These calculated values have been blurred a little, so none is exact

approximate DFT-HSE06 predicts that Zn-site Mg next to In-site Hf in IGZO (space group P2/m, no. 10) (an ordered alloy) has a complex binding energy (Fermi level in the middle of the gap, isolated defects minus complex) of 0.51 eV. approximate DFT-HSE06 gives F at an interstitial site next to In-site Zn in c-indium(III) oxide (remark: Zn_In–F_i can rearrange into a lower defect; F_i can rearrange into a lower defect) a complex binding energy ((Zn$_\text{In}$–F$_\text{i}$)$^{2-}$ formed from Zn$_\text{In}^{-}$ + F$_\text{i}^{-}$, isolated defects minus complex) of 0.21 eV. approximate DFT-HSE06 gives O-site N next to O-site N in tetragonal germania a complex binding energy ((N$_\text{O}$–N$_\text{O}$)$^{-}$ formed from N$_\text{O}^{-}$ + N$_\text{O}^{0}$, isolated defects minus complex) of 0.41 eV. approximate DFT-HSE06 predicts that a native Ga interstitial next to Ga-site In in β-gallium(III) oxide (space group C2/m, no. 12) has a complex binding energy ((In$_\text{Ga}$–Ga$_\text{i}$)$^{3+}$ formed from In$_\text{Ga}^{0}$ + Ga$_\text{i}^{3+}$, isolated defects minus complex) of 0.18 eV. approximate DFT-HSE06 predicts that a native C interstitial next to a native C interstitial in 4H-silicon carbide (space group P6$_3$mc, no. 186) has a complex binding energy ((C$_\text{i}$–C$_\text{i}$)$^{0}$ formed from C$_\text{i}^{0}$ + C$_\text{i}^{0}$, isolated defects minus complex) of 5.36 eV. approximate DFT-HSE06 gives P on C's site next to P on C's site in C (space group Fd-3m) (remark: P_C–P_C(0) has rearranged away from the named sites; the host may rearrange around P_C–P_C(0)) a complex binding energy ((P$_\text{C}$–P$_\text{C}$)$^{0}$ formed from P$_\text{C}^{0}$ + P$_\text{C}^{0}$, isolated defects minus complex) of 1.55 eV. approximate DFT-HSE06 predicts that Al-site Zn next to Al-site Li in wurtzite aluminum nitride has a complex binding energy ((Li$_\text{Al}$–Zn$_\text{Al}$)$^{+}$ formed from Li$_\text{Al}^{+}$ + Zn$_\text{Al}^{0}$, isolated defects minus complex) of 0.2 eV. approximate DFT-HSE06 predicts that Mo-site W next to S-site N in molybdenite (molybdenum disulphide) (space group P6$_3$/mmc, no. 194) has a complex binding energy (neutral defects, isolated defects minus complex) of 0.07 eV. approximate DFT-HSE06 gives Hf-site Zr next to Hf-site Ti in monoclinic hafnia a complex binding energy ((Ti$_\text{Hf}$–Zr$_\text{Hf}$)$^{0}$ formed from Ti$_\text{Hf}^{0}$ + Zr$_\text{Hf}^{0}$, isolated defects minus complex) of 0.1 eV. approximate DFT-HSE06 gives Zr-site Ta next to Zr-site Mg in baddeleyite (zirconium dioxide) a complex binding energy (Fermi level at the conduction band minimum, isolated defects minus complex) of -0.28 eV. approximate DFT-HSE06 gives Al on Zr's site next to La on Zr's site in HfZrO4 (space group Pc) (an ordered alloy) (remark: the host may rearrange around Al_Zr–La_Zr(0)) a complex binding energy ((Al$_\text{Zr}$–La$_\text{Zr}$)$^{0}$ formed from Al$_\text{Zr}^{0}$ + La$_\text{Zr}^{0}$, isolated defects minus complex) of 1.96 eV. approximate DFT-HSE06 predicts that Mg on Ga's site next to S on As's site in zinc-blende GaAs (space group F-43m) has a complex binding energy (Fermi level at the valence band maximum, isolated defects minus complex) of 0.55 eV. approximate DFT-HSE06 predicts that S on Ge's site next to a vacancy of Ge in diamond-cubic Ge (space group Fd-3m) has a complex binding energy ((S$_\text{Ge}$–Va$_\text{Ge}$)$^{+}$ formed from S$_\text{Ge}^{2+}$ + Va$_\text{Ge}^{-}$, isolated defects minus complex) of 1.9 eV. approximate DFT-HSE06 predicts that Si-site B next to Si-site B in zircon-type hafnium silicate (remark: the host may rearrange around B_Si–B_Si(0)) has a complex binding energy (neutral defects, isolated defects minus complex) of 0.55 eV. approximate DFT-HSE06 gives a vacant Sc site next to Sc-site Si in C-type scandia (remark: the host may rearrange around Si_Sc–v_Sc(+2); the host may rearrange around v_Sc(+1)) a complex binding energy ((Si$_\text{Sc}$–Va$_\text{Sc}$)$^{2+}$ formed from Si$_\text{Sc}^{+}$ + Va$_\text{Sc}^{+}$, isolated defects minus complex) of 1.11 eV. approximate DFT-HSE06 predicts that a vacant O site next to Al-site Hf in theta-aluminum oxide (remark: Hf_Al–v_O(+3) has rearranged away from the named sites) has a complex binding energy ((Hf$_\text{Al}$–Va$_\text{O}$)$^{3+}$ formed from Hf$_\text{Al}^{+}$ + Va$_\text{O}^{2+}$, isolated defects minus complex) of -1.52 eV.